compound, theory, remark, work of separation [J/m²]
CaI2 (0001) covered by Ta2O5 (100), ML-r2SCAN+rVV10, this method failed a lab check, 0.2
NbFeSb (100) covered by TaMoN (001), ML-r2SCAN+rVV10, this method failed a lab check, 2.4
"Cu (100) covered by ZrW2 (111), coincidence cell 3", ML-r2SCAN+rVV10, this method failed a lab check, 4.3
ilmenite-type CaSnO3 (01-12) covered by cubic CdSe (100), ML-r2SCAN+rVV10, this method failed a lab check, 0.8
ZnSe (111)A covered by Li2S (110), ML-r2SCAN+rVV10, this method failed a lab check, 0.7
P4/mmm PdHg(110) on I4/mmm Ba3In2O6(001), ML-r2SCAN+rVV10, this method failed a lab check, 0.8
P4mm BaTiO3(100) on P6/mmm TiB2(10-11), ML-r2SCAN+rVV10, this method failed a lab check, 1.9
ZnAs (010) covered by Rb2O (100), ML-r2SCAN+rVV10, this method failed a lab check, 0.4
"cubic C (111) covered by CdCN2 (01-12), coincidence cell 2", ML-r2SCAN+rVV10, this method failed a lab check, 2.5
"Ar (111) covered by BeSe (111)A, coincidence cell 4", ML-r2SCAN+rVV10, this method failed a lab check, 0.2
I41/a HfGeO4(001) on P63mc GaN(10-10), ML-r2SCAN+rVV10, this method failed a lab check, 1.3
monoclinic Ga2O3 (100) covered by NaCl (100), ML-r2SCAN+rVV10, this method failed a lab check, 0.4
ZrTe5 (010) covered by TaB (111), ML-r2SCAN+rVV10, this method failed a lab check, 1.1
P42/nmc Zn3P2(100) on R-3c LaAlO3(10-14), ML-r2SCAN+rVV10, this method failed a lab check, 1.3
"Si3Ge (110) [diamond structure (100)] covered by Pd3Te2 (010), coincidence cell 2", ML-r2SCAN+rVV10, this method failed a lab check, 2.3
"tetragonal HfO2 (100) covered by hexagonal GaN (10-10), coincidence cell 2", ML-r2SCAN+rVV10, this method failed a lab check, 1.7
CaHBr (001) covered by ZrTe (11-20), ML-r2SCAN+rVV10, this method failed a lab check, 0.3
trigonal La2O3 (0001) covered by NbSe3 (10-1), ML-r2SCAN+rVV10, this method failed a lab check, 0.4
CdAs2O6 (10-10) covered by TaC (100), ML-r2SCAN+rVV10, this method failed a lab check, 2.0
Ge4As2Te7 (0001) covered by ZrSi2 (010), ML-r2SCAN+rVV10, this method failed a lab check, 1.5
P-4m2 InGaP2(100) [zincblende (110)] on Fm-3m CsF(100), ML-r2SCAN+rVV10, this method failed a lab check, 0.3
CuGaS2 (101) covered by MgCN2 (01-12), ML-r2SCAN+rVV10, this method failed a lab check, 0.5
I41/amd YSi2(001) on I4/mmm Ba2HfS4(001), ML-r2SCAN+rVV10, this method failed a lab check, 0.7
Fm-3m La(100) on Fm-3m NaBr(100), ML-r2SCAN+rVV10, this method failed a lab check, 0.4